Surrogate-model predictions

Calculations on Sn on Al's site next to Ti on Al's site in wurtzite AlN (space group P63mc) with surrogate HSE06 yield a binding energy (positive if they attract) (Sn_Al(-1) + Ti_Al(0) → Sn_Al–Ti_Al(-1)) of 0.7 eV.
With ML-predicted r2SCAN, we obtain for Cr migration by the interstitial mechanism in ZrO2 (space group P21/c) (monoclinic, charge +4) a migration barrier of 2.14 eV.
With ML-estimated HSE06, we obtain for Hᵢ–Liᵢ in zinc-blende SiC (remark: shallow levels aren't counted) a transition level above valence band (+2/0) of 1.19 eV.
With ML-estimated HSE06, we obtain for C_La–Ca_Al in rhombohedral AlLaO₃ (remark: shallow levels aren't counted) a transition level above valence band (+1/0) of 0.86 eV.
With ML-predicted r2SCAN, we obtain for Ni migration by the interstitial mechanism in C (space group Fd-3m) (diamond-cubic, charge +1) a migration barrier of 0.87 eV.
With surrogate r2SCAN, we obtain for gold interstitial migration in BeO (space group P6₃mc, #186) (wurtzite, q=+1) a migration barrier of 0.77 eV.
With ML-predicted HSE06, we obtain for C_Sc–Naᵢ in cubic Sc₂O₃ (remark: shallow levels aren't counted) a transition level above valence band (+3/+2) of 0.32 eV.
With ML-predicted HSE06, we obtain for N_O–Kᵢ in hexagonal La₂O₃ (space group P3̄m1, #164) (remark: shallow levels aren't counted) a transition level above valence band (+5/+3) of 1.62 eV.